Provenance: each value below was estimated by a machine-learned model emulating the named method, and none was calculated or measured. Some random noise has been added.

The estimated r2SCAN energy of segregation (dopant at the optimal interface site minus dopant in the semiconductor) for Cl at an interstitial site at an interface site in the Hf2Si/SiGe(001) stack (remark: an idealized interface) is about -3.1 eV.
System: one Se atom in place of a host Si atom at the interface of NiSi2 on Si(110) (remark: an idealized interface); functional: estimated r2SCAN; interfacial segregation energy (energy at the preferred interface site, taking the semiconductor interior as zero): about -1.3 eV.
With exchange and correlation described by estimated r2SCAN, the segregation energy (dopant energy at the best interface site minus that inside the semiconductor) for a single Hf interstitial at the buried interface of W-covered Si(111) (remark: an idealized interface) is -2.43 eV.
Estimated r2SCAN bulk-to-interface segregation energy for an extra Cu atom between lattice sites at the interface between TiSi and SiGe(110) (remark: an idealized interface): -2.0 eV.
The estimated r2SCAN dopant segregation energy for the B_Si substitutional defect at the Gd/SiGe(110) interface (remark: an idealized interface) is -0.4 eV.
